Neither calculated nor measured, every value below is a machine-learned model's estimate of what the named method would find. Some random noise has been added.

The value we adopt for the estimated r2SCAN meta-GGA interfacial segregation energy of the silver interstitial at the Ge(111) face beneath a layer of Cr (remark: an idealized interface) is -1.02 eV.
Using estimated r2SCAN meta-GGA, we find that the dopant segregation energy for a substitutional nitrogen atom at the SiGe(001) face beneath a layer of a-La0.9Ga0.1O1.5 (remark: an idealized interface; a learned potential made the glass) is about -1.78 eV.
In this work, the best-site segregation energy (interface minus semiconductor interior) for interstitial gold sitting between the Sn film and the Ge(001) surface (remark: an idealized interface) at the estimated r2SCAN meta-GGA level is -3.0 eV.
Estimated HSE06 hybrid DFT binding energy of the complex for neutral pair from neutral constituents (positive = bound) for F on Ge's site next to O on Ge's site in diamond-cubic Ge (Fd-3m): 1.64 eV.
Here the work of separation for Cu(111) on K2NiF4-type Sr2TiO4(001) with nitrogen at 0.90 monolayer coverage between them (remark: this method failed a lab check: a work of adhesion's change between two substrates) is given by estimated r²SCAN+rVV10 as 0.40 J/m2.
Estimated segregation energy per atom (most stable interface position minus a position inside the semiconductor) for the V3B2/Si(111) heterointerface hosting arsenic on a host lattice site (remark: an idealized interface) (estimated r2SCAN meta-GGA): about -0.8 eV.
The predicted relaxed separation work (lower of the values for leaving the impurity on the film or on the substrate) for a layer of Zn(0001) on a substrate of Al-terminated 211 MAX-type Ti2AlC(0001) with an amount of hydrogen equivalent to 1/3 ML sandwiched between them (remark: not checked against measurements), using estimated r2SCAN meta-GGA, is 1.1 J/m2.
Modelling scheelite-type LiYF4(112) coated with Ir(001), with a sheet density of 1.3e15 sulfur atoms per cm² at the boundary (remark: not checked against measurements) with estimated r2SCAN meta-GGA, one finds that the relaxed work of separation (impurity left on the energetically preferred surface) is 0.2 J/m2.
In estimated HSE06 hybrid DFT, the binding energy (neutral pair from neutral constituents, energy cost of separating the pair) associated with the (S$_\text{i}$–Se$_\text{O}$) defect complex in tetragonal ZrSiO$_4$ (I4$_1$/amd) is 1.12 eV.
For substitutional zinc at the SiGe(001) face beneath a layer of Ga (remark: an idealized interface), the estimated r2SCAN meta-GGA solute segregation energy (energy with the dopant at its preferred interface site less that with it in the semiconductor) is -0.5 eV.
In the estimated r2SCAN meta-GGA description of the Mo(110)/rock salt-type CaO(110) stack with chlorine at 3.1 atoms per nm² between the layers (remark: not checked against measurements), the relaxed work of separation (cost per unit area of detaching the film, with the impurity on the more favourable face) is 0.3 J/m2.
Applied to a defect pair of bromine on a lattice site and nitrogen on a lattice site in α-germanium, estimated HSE06 hybrid DFT gives the E_bind for neutral pair from neutral constituents (positive if bound) as 2.10 eV.
For Bi(0001) in contact with HfO2(110) (polar orthorhombic hafnia type) across an interface containing 4.8e14 oxygen atoms per square centimetre (remark: this method failed a lab check: a work of adhesion's change between two substrates), we find the estimated r²SCAN+rVV10 relaxed separation work (lower of the values for leaving the impurity on the film or on the substrate) to be 1.2 J/m2.
Estimated HSE06 hybrid DFT pair binding energy (> 0 is attractive) for neutral defects for a S–As defect pair (S_Ge–As_Ge) in zinc-blende SiGe (ordered alloy structure): 0.4 eV.
